Task: estimate the ML-r2SCAN result for Y3CoPd2Sn3 [P-62m, #189].
Answer: unscreened plasma energy of free electrons 2.7 eV

Task: estimate the ML-r²SCAN+rVV10 shifted to the HSE06 gap result for Lu2H2Br3Cl [P3m1, #156].
Answer: direct absorption at 589 nm 0 per μm

Task: estimate the ML-r²SCAN+rVV10 result for BaSn3S4 [P21/m, #11].
Answer: widest phonon gap 15 cm-1

Task: estimate the ML-r²SCAN+rVV10 result for SnV2S6 [C2/m, #12].
Answer: spin polarisation of current 35 %